## AuMnPd<sub>6</sub> (P4/mmm, tetragonal), (311) surface plane
ML-r2SCAN results
H adsorption energy (r2SCAN): -0.6 eV

## Pd<sub>2</sub>V (P4/mmm, tetragonal), (110) surface plane
ML-r2SCAN results
H adsorption energy (r2SCAN): -0.7 eV

## ordered Mg<sub>0.25</sub>Cd<sub>0.75</sub>Te (I-42m, tetragonal), (100) surface plane
an ML model of the study of adsorption in HSE06 (starting from r2SCAN's structures) results
ΔE_O* (HSE06): 1.6 eV

## Cr2Pt3N (P63/mmc), (0001) surface
ML-r2SCAN results
O adsorption energy (r2SCAN): 1.4 eV

## NiAu2Tl3Bi3 (P-62m), (10-10) surface
ML-RPBE results
H adsorption energy (RPBE): 0.2 eV

## Ge<sub>11</sub>MgSe<sub>7</sub> (P4/m, tetragonal), (121) surface plane
ML-RPBE results
N adsorption energy (RPBE): 0.8 eV

## Ir (P6<sub>3</sub>/mmc, hexagonal), (0001) surface plane
ML-BEEF-vdW, on RPBE's structures results
adsorption energy ΔE_O calculated with the BEEF-vdW functional: 0.7 eV

## Bi<sub>2</sub>Ge (I4/mmm, tetragonal), (001) surface plane
ML-RPBE results
energy of adsorption of HCOO (GGA-RPBE): -0.2 eV